Values estimated by a neural network for materials that may not exist:

| formula | functional | remark | cation coordination number (mean) |
|---|---|---|---|
| amorphous Al38In38La24 oxide | ML-r²SCAN+rVV10 | a learned potential made the glass | 5.35 |
| glassy In$_{0.46}$Sn$_{0.29}$Zn$_{0.25}$O$_{1.52}$ | ML-r²SCAN+rVV10 | a learned potential made the glass | 5.40 |
| glassy Zn$_{0.51}$Ga$_{0.42}$In$_{0.07}$O$_{1.25}$ | ML-r²SCAN+rVV10 | a learned potential made the glass | 4.39 |
| amorphous Ta53Pb26B21 oxide | ML-r²SCAN+rVV10 | a learned potential made the glass | 5.27 |
| amorphous Ga70Ag27Hf3 oxide | ML-r²SCAN+rVV10 | a learned potential made the glass | 4.69 |
| glassy Zr$_{0.41}$La$_{0.34}$Si$_{0.25}$O$_{1.83}$ | ML-r²SCAN+rVV10 | a learned potential made the glass | 6.06 |
| glassy Sr$_{0.36}$Al$_{0.27}$Y$_{0.2}$Hf$_{0.17}$O$_{1.405}$ | ML-r²SCAN+rVV10 | a learned potential made the glass | 5.67 |
| amorphous As45Zr28Ga16Zn11 oxide | ML-r²SCAN+rVV10 | a learned potential made the glass | 4.93 |